Learned estimates of DFT results for possibly hypothetical materials.

Crystal; Functional; Remark; ΔVt [V]
amorphous SiO₂/HfO₂ with a mixed-oxide dipole layer (75% W, 25% Mo); ML-r2SCAN meta-GGA; "a learned potential made the glass; this method failed a lab check; the HfO2 is largely crystalline"; -0.21
amorphous SiO₂/HfO₂ with a mixed-oxide dipole layer (75% Ba, 25% Sc); ML-r2SCAN meta-GGA; "a learned potential made the glass; this method failed a lab check; the HfO2 is largely crystalline"; -1.13
amorphous SiO2/HfO2 with an oxide layer of 50% La and 50% V; ML-r2SCAN meta-GGA; "a learned potential made the glass; this method failed a lab check; the HfO2 is largely crystalline"; -0.39
amorphous SiO2/HfO2 with an oxide layer of 75% P and 25% Rb; ML-r2SCAN meta-GGA; "a learned potential made the glass; this method failed a lab check; the HfO2 is largely crystalline"; -0.98
amorphous SiO₂/HfO₂ with a mixed-oxide dipole layer (50% W, 50% Zr); ML-r2SCAN meta-GGA; "a learned potential made the glass; this method failed a lab check; the HfO2 is largely crystalline"; -0.15
amorphous SiO₂/HfO₂ with a mixed-oxide dipole layer (75% V, 25% Mg); ML-r2SCAN meta-GGA; "a learned potential made the glass; this method failed a lab check; the HfO2 is largely crystalline"; -0.20
amorphous SiO₂/HfO₂ with a mixed-oxide dipole layer (50% In, 50% V); ML-r2SCAN meta-GGA; "a learned potential made the glass; this method failed a lab check; the HfO2 is largely crystalline"; -0.14
amorphous SiO₂/HfO₂ with a mixed-oxide dipole layer (50% Pr, 50% P); ML-r2SCAN meta-GGA; "a learned potential made the glass; this method failed a lab check; the HfO2 is largely crystalline"; -0.46